Calculated results with some random noise added

## beta-Ga2O3 in C2/m, Cl on O's site next to Ti on Ga's site
approximate hybrid DFT (HSE06) results
E_b (positive if bound) for (Cl(O)–Ti(Ga))⁺¹ formed from Cl(O)⁺¹ + Ti(Ga)⁰: 0.34 eV

## rock-salt magnesium oxide, fluorine–vacancy defect pair (F(O)–V(O))
approximate hybrid DFT (HSE06) results
E_b (positive if bound) for neutral pair from neutral constituents: 0.11 eV

## wurtzite ZnO in P63mc, Mg on Zn's site next to S on O's site
approximate hybrid DFT (HSE06) results
(+2/0) CTL above the VBM: -0.16 eV

## monoclinic hafnia in P2₁/c, #14, carbon–tungsten defect pair (C(O)–W(Hf))
approximate hybrid DFT (HSE06) results
remark: the host may rearrange around C_O–W_Hf(+4); C_O–W_Hf can rearrange into a lower defect
(+4/+2) CTL above the VBM: 2.39 eV

## θ-aluminum oxide in C2/m, #12, migration of the tantalum interstitial, 2+ charge state, unpaired electrons: 1
approximate DFT (r2SCAN) results
ΔE_m ([0 0 1] direction): 1.86 eV

## zircon-type ZrSiO₄ in I4₁/amd, #141, migration of the hydrogen interstitial, 1- charge state
approximate hybrid DFT (HSE06) results
energy barrier for three-dimensional migration: 0.18 eV

## HfZrO₄ (HZO) in Pc, #7, scandium–silicon defect pair (Sc(Hf)–Si(Hf)), an ordered alloy
approximate hybrid DFT (HSE06) results
remark: the host may rearrange around Sc_Hf–Si_Hf(+1)
(+1/0) CTL above the VBM: 0.34 eV

## InGaZnO4 in P2/m, Au migration by the interstitial mechanism, ordered crystalline, charge +1
approximate DFT (r2SCAN) results
remark: r2SCAN's barrier changed by +0.31 eV from the smaller supercell to the larger, so it may not be converged in the cell's size
ΔE_m ([0 1 0] direction): 1.13 eV

## β-Si3N4 in P63/m, Mg on Si's site next to a vacancy of N
approximate hybrid DFT (HSE06) results
(−1/−2) CTL above the VBM: 4.85 eV

## α-quartz silica in P3₂21, #154, migration of the zinc interstitial, neutral charge state
approximate hybrid DFT (HSE06) results
ΔE_m ([0 0 1] direction): 0.52 eV

## 4H-silicon carbide in P6₃mc, #186, diffusion of silicon-site boron via silicon vacancies, neutral charge state, unpaired electrons: 1
approximate DFT (r2SCAN) results
ΔE_m for migration in the (0 0 1) plane: 6.98 eV

## rutile titanium dioxide, fluorine–niobium defect pair (F(O)–Nb(Ti))
approximate hybrid DFT (HSE06) results
remark: sensitive to the host's soft mode
E_b (positive if bound) for neutral pair from neutral constituents: -0.62 eV